Estimates for ideal, clean interfaces

At the estimated r2SCAN+rVV10 level, Pm-3m ZrRh3(111) on Fm-3m Au(100) shows a work of separation of 3.42 J/m2. At the estimated r2SCAN+rVV10 level, R3m MoS2(0001) on Cmc21 Zn2PN3(100) shows a work of separation of 0.44 J/m2. At the estimated r2SCAN+rVV10 level, tetragonal rubidium azide (100) on trigonal tin disulfide (0001) shows a work of separation of 0.26 J/m2. According to estimated r2SCAN+rVV10, cubic LiZn(110) on cubic PdCu$_{3}$(100) has a work of separation of 3.03 J/m2. According to estimated r2SCAN+rVV10, cubic yttrium dihydride (111) on 6H silicon carbide (0001)B (remark: this method failed a lab check: work of separation) has a work of separation of 3 J/m2. At the estimated r2SCAN+rVV10 level, orthorhombic zirconium digermanide (010) on orthorhombic barium iodide (100) (remark: this method failed a lab check: work of separation) shows a work of separation of 0.45 J/m2. At the estimated r2SCAN+rVV10 level, Pm-3m ZrRh3(100) on P4/nmm LaOCl(001) (remark: this method failed a lab check: work of separation) shows a work of separation of 0.96 J/m2. According to estimated r2SCAN+rVV10, MAX-phase Zr$_{2}$InN(0001) on hexagonal ruthenium(10$\bar{1}$0) has a work of separation of 5.34 J/m2. According to estimated r2SCAN+rVV10, Cu3Au-type HfIr$_{3}$(111) on B2 SmRh(111) has a work of separation of 3.99 J/m2. At the estimated r2SCAN+rVV10 level, tetragonal manganese dioxide (110) on Nowotny–Juza lithium zinc phosphide (110) shows a work of separation of 1.39 J/m2. According to estimated r2SCAN+rVV10, orthorhombic lanthanum gallate (110) on orthorhombic lanthanum rhodate (110) has a work of separation of 2.03 J/m2. According to estimated r2SCAN+rVV10, fcc copper(110) on MgCu2-type YPt$_{2}$(110) has a work of separation of 3.33 J/m2. At the estimated r2SCAN+rVV10 level, Fm-3m Al(100) on Pm-3m LaMg(100) shows a work of separation of 2.21 J/m2. According to estimated r2SCAN+rVV10, orthorhombic potassium sulfate (001) on palmierite-type strontium orthovanadate (01$\bar{1}$2) has a work of separation of 0.63 J/m2. At the estimated r2SCAN+rVV10 level, tetragonal diplatinum silicide (101) on monoclinic arsenic telluride (001) (remark: this method failed a lab check: work of separation) shows a work of separation of 1.15 J/m2. According to estimated r2SCAN+rVV10, CsCl-type HoRh(100) on body-centered cubic lithium(100) has a work of separation of 2.43 J/m2. At the estimated r2SCAN+rVV10 level, ζ-Fe2N-type ditungsten carbide (101) on fcc copper(100) shows a work of separation of 3.56 J/m2. At the estimated r2SCAN+rVV10 level, cubic scandium monosulfide (100) on rhombohedral Sb$_{2}$TeSe$_{2}$(0001) (remark: this method failed a lab check: work of separation) shows a work of separation of 0.57 J/m2. According to estimated r2SCAN+rVV10, tetragonal Hf$_{3}$Ge$_{2}$(100) on face-centered cubic platinum(111) has a work of separation of 5.21 J/m2. According to estimated r2SCAN+rVV10, fcc copper(110) on cubic V$_{3}$Sn(110) has a work of separation of 4.26 J/m2. At the estimated r2SCAN+rVV10 level, tetragonal lanthanum oxybromide (001) on cubic SiC$_{2}$N$_{4}$(100) shows a work of separation of 0.65 J/m2. At the estimated r2SCAN+rVV10 level, cubic ruthenium aluminide (110) on hexagonal lanthanum(0001) shows a work of separation of 3.32 J/m2. At the estimated r2SCAN+rVV10 level, cubic bismuth orthosilicate (110) on cubic beryllium selenide (110) shows a work of separation of 0.84 J/m2. At the estimated r2SCAN+rVV10 level, P41212 SiO2(100) on P21/m TiS3(10-1) shows a work of separation of 1.32 J/m2. At the estimated r2SCAN+rVV10 level, Cu3Au-type VIr$_{3}$(110) on orthorhombic lanthanum gallate (001) (remark: this method failed a lab check: work of separation) shows a work of separation of 2.6 J/m2. At the estimated r2SCAN+rVV10 level, monoclinic Pd$_{5}$B$_{2}$(100) on D03 triiron silicide (110) shows a work of separation of 3.45 J/m2. At the estimated r2SCAN+rVV10 level, P63/mmc Ti3Al(0001) on Cmc21 Si2N2O(100) (remark: this method failed a lab check: work of separation) shows a work of separation of 3.8 J/m2. According to estimated r2SCAN+rVV10, orthorhombic copper monotelluride (001) on orthorhombic Ag$_{3}$Sn(001) has a work of separation of 0.5 J/m2. According to estimated r2SCAN+rVV10, orthorhombic Ir$_{3}$Si$_{4}$(100) on orthorhombic strontium hydride (100) (remark: this method failed a lab check: work of separation) has a work of separation of 1.76 J/m2. According to estimated r2SCAN+rVV10, Mg(0001) on CoO-ended PtCoO2(01−11) (delafossite structure) (remark: this method has passed no lab check, and failed one on pairs that react) has a work of separation of 2.48 J/m2. At the estimated r2SCAN+rVV10 level, hexagonal Ti$_{2}$GaC(0001) on orthorhombic gadolinium aluminate (110) (remark: this method failed a lab check: work of separation) shows a work of separation of 2.81 J/m2. According to estimated r2SCAN+rVV10, P63/mmc NiAs(10-10) on Pbcn V2C(110) has a work of separation of 4.77 J/m2.